Approximate values from a learned model for materials that may not exist (not calculations).

ML-DFT-r2SCAN run on CuZn5 (space group Ccce) finished: plasma energy = 8.16 eV
ML-r2SCAN+D3 run on Te0.46Ge0.35Se0.19 glass (remark: a learned potential made the glass) finished: predicted band gap excluding tail states = 1.03 eV
ML-DFT-r2SCAN run on Er3Si5 deposited on InGaP2(110) finished: interfacial energy per unit area (γ_int) = -0.19 J/m²
ML-r2SCAN+rVV10 with HSE06 band edges run on Fm-3m Au(111) on P42/mnm MgF2(110) (remark: this method failed a lab check) finished: n-type Schottky barrier = 3.31 eV